Estimated by a model fitted to DFT

surrogate r²SCAN+rVV10 run on Pnma Bi2S3(100) on I-42d CuInSe2(110) finished: work of separation W_sep = 0.4 J/m²
surrogate r²SCAN+rVV10 run on Pcca BiGaO3(100) on Pbcm TlF(100) finished: work of separation W_sep = 0.3 J/m²
surrogate r²SCAN+rVV10 run on I4/mmm In(101) on P-3m1 Ba5Ta4O15(0001) (remark: this method failed a lab check: work of separation) finished: work of separation W_sep = 0.5 J/m²
surrogate r²SCAN+rVV10 run on Fm-3m Cu(100) on R-3m KHoS2(10-11) (remark: this method failed a lab check: work of separation) finished: work of separation W_sep = 0.9 J/m²
surrogate r²SCAN+rVV10 run on Ti₅Al₂C₃(0001) grown on Mn₂Au(110) finished: work of separation W_sep = 3.5 J/m²
surrogate r²SCAN+rVV10 run on HfPdSn(100) grown on ZnTe(100) finished: work of separation W_sep = 1.8 J/m²
surrogate r²SCAN+rVV10 run on Ti₃Se₄(10-10) grown on SnS₂(0001) (remark: this method failed a lab check: work of separation) finished: work of separation W_sep = 1.2 J/m²
surrogate r²SCAN+rVV10 run on Sr₂Ru₃O₁₀(10-1) grown on Sb₂S₃(100) (remark: this method failed a lab check: work of separation) finished: work of separation W_sep = 0.5 J/m²
surrogate r²SCAN+rVV10 run on La(111)/B-terminated TiB₂(0001) interface (remark: this method has passed no lab check, and failed one on pairs that react) finished: work of separation W_sep = 4.5 J/m²
surrogate r²SCAN+rVV10 run on Fd-3m YPt2(111) on Cmcm ScGe(001) finished: work of separation W_sep = 3 J/m²
surrogate r²SCAN+rVV10 run on Ag(100) grown on GaP(100) (remark: this method failed a lab check: work of separation) finished: work of separation W_sep = 1.3 J/m²
surrogate r²SCAN+rVV10 run on Pm-3m TbZn(100) on C2/c PrNbO4(22-1) (remark: this method failed a lab check: work of separation) finished: work of separation W_sep = 2 J/m²